Machine-learning estimates, not calculations

- LaP(100) deposited on YCuO2(11-22): estimated r2SCAN+rVV10 work of separation 1.63 J/m²
- Pnma LaRhO3(110) on Pmc21 AlGaN2(100) [wurtzite (11-20)]: estimated r2SCAN+rVV10 work of separation 2.13 J/m²
- Fd-3m LaRh2(110) on Fd-3m LaNi2(100): estimated r2SCAN+rVV10 work of separation 2.97 J/m²
- CuAu(001) deposited on LaB6(111): estimated r2SCAN+rVV10 work of separation 2.43 J/m²